Surrogate-model predictions

compound  space group  system  method  remark  result
3C-SiC  #216  complex of chlorine incorporated on the carbon sublattice and oxygen incorporated on the carbon sublattice  ML-predicted DFT-HSE06  shallow levels aren't counted  transition level above valence band (+5/+3) 0.39 eV
Si2N2O  #36  complex of chlorine incorporated on the oxygen sublattice and an interstitial lithium atom  ML-estimated DFT-HSE06  -  binding energy (positive if they attract) (Cl_O(+1) + Li_i(+1) → Cl_O–Li_i(+2)) -0.61 eV
monoclinic ZrO2  #14  complex of an interstitial nitrogen atom and an interstitial sodium atom  ML-predicted DFT-HSE06  -  binding energy (positive if they attract) (N_i(+3) + Na_i(+1) → N_i–Na_i(+4)) -0.07 eV
tetragonal SrTiO3  #140  diffusion of interstitial fluorine, q=+1  estimated DFT-r2SCAN  -  migration barrier 1.86 eV
diamond-cubic Ge  #227  diffusion of interstitial tantalum, q=-1  estimated DFT-r2SCAN  -  migration barrier 1.63 eV
bulk 2H-WS2  #194  diffusion of interstitial arsenic, q=-1  ML-DFT-r2SCAN  -  migration barrier 0.99 eV
bulk 2H-WSe2  #194  diffusion of interstitial boron, q=+3  ML-DFT-r2SCAN  -  migration barrier 1.08 eV
C-type Y2O3  -  complex of carbon incorporated on the oxygen sublattice and interstitial oxygen  estimated DFT-HSE06  shallow levels aren't counted  transition level above valence band (+2/0) 3.58 eV
alpha-quartz SiO2  -  complex of aluminum incorporated on the silicon sublattice and an interstitial beryllium atom  estimated DFT-HSE06  -  binding energy (positive if they attract) (Al_Si(-1) + Be_i(0) → Al_Si–Be_i(-1)) 0.33 eV
wurtzite ZnO  #186  diffusion of oxygen-site arsenic via oxygen vacancies, q=-1  ML-estimated DFT-r2SCAN  -  migration barrier 2.9 eV
diamond (C)  -  complex of a substitutional germanium dopant and an interstitial oxygen atom  estimated DFT-HSE06  -  binding energy (positive if they attract) (between neutral defects) 0.03 eV
tetragonal GeO2  -  complex of calcium incorporated on the germanium sublattice and an interstitial fluorine atom  surrogate DFT-HSE06  shallow levels aren't counted  transition level below conduction band (-1/-2) 2.1 eV